Estimates, from a fitted model

Columns: ML-estimated band gap [electron volts]; ML-estimated energy of formation [eV per atom]; ML-estimated average atomic volume [Å³]
Na4Mg(SnSe3)2 1.98 -1.02 25.4
PbZr0.1Hf0.9O3 3.61 -2.73 14.22
EuErCuO3 2.04 -2.92 14.66
Cr2CdSe0.3S3.7 1.59 -0.89 19.30
hexagonal CaReH9 (P63/mmc) 3.80 -0.20 9.07
Cu2N0.1O0.9 2.33 -0.50 13.07
Li2PH3O5 7.41 -1.98 9.39
AlS9SbTm4 2.08 -1.79 21.5